formula, method, remark, rigid work of separation [J/m²]
HfSiO4 covered by AuMo, ML-r2SCAN meta-GGA, a learned potential made the glass, 0.51
ZrO2 covered by crystalline VN, ML-r2SCAN meta-GGA, a learned potential made the glass, 1.98
Ir3Zr on amorphous ZrO2 with 7 O/nm² between them, ML-r2SCAN meta-GGA, a learned potential made the glass, 3.69
ZrO2 covered by W3Os, ML-r2SCAN meta-GGA, a learned potential made the glass, 3.22
HfSiO4 covered by Al3Ni, ML-r2SCAN meta-GGA, a learned potential made the glass, 1.07
Ir3Nb on amorphous Al2O3 with 7 O/nm² between them, ML-r2SCAN meta-GGA, a learned potential made the glass, 2.41
SiO2 covered by W3Au, ML-r2SCAN meta-GGA, a learned potential made the glass, 0.72
HfO2 covered by AlAg, ML-r2SCAN meta-GGA, a learned potential made the glass, 1.68
"ZrO2 covered by crystalline Zr3PbN4, interfacial oxygen 2 nm⁻²", ML-r2SCAN meta-GGA, a learned potential made the glass, 3.93
SiO2 covered by Ta3La, ML-r2SCAN meta-GGA, a learned potential made the glass, 2.12
crystalline Ti3BaN4 on amorphous ZrO2, ML-r2SCAN meta-GGA, a learned potential made the glass, 2.19
HfO2 covered by crystalline Zr3WC4, ML-r2SCAN meta-GGA, a learned potential made the glass, 1.79
HfSiO4 covered by Cd3Pb, ML-r2SCAN meta-GGA, a learned potential made the glass, 0.23
Au3Mo on amorphous SiO2, ML-r2SCAN meta-GGA, a learned potential made the glass, 0.11
Zr3Ni on amorphous HfSiO4, ML-r2SCAN meta-GGA, a learned potential made the glass, 2.72
"Al2O3 covered by Ti3In, interfacial oxygen 4.5 nm⁻²", ML-r2SCAN meta-GGA, a learned potential made the glass, 2.40
HfO2 covered by Re3In, ML-r2SCAN meta-GGA, a learned potential made the glass, 0.72
SiO2 covered by In3Hf, ML-r2SCAN meta-GGA, a learned potential made the glass, 0.14
ZrO2 covered by Ru3Tc, ML-r2SCAN meta-GGA, a learned potential made the glass, 2.24
"HfO2 covered by Zr3Ta, interfacial oxygen 2 nm⁻²", ML-r2SCAN meta-GGA, a learned potential made the glass, 3.72
TaZr on amorphous HfO2, ML-r2SCAN meta-GGA, a learned potential made the glass, 3.48
"Al2O3 covered by crystalline Re3Ti, interfacial oxygen 4.5 nm⁻²", ML-r2SCAN meta-GGA, a learned potential made the glass, 2.24
SiO2 covered by Mo3Au, ML-r2SCAN meta-GGA, a learned potential made the glass, 0.64
crystalline HfTi on amorphous Al2O3, ML-r2SCAN meta-GGA, a learned potential made the glass, 4.25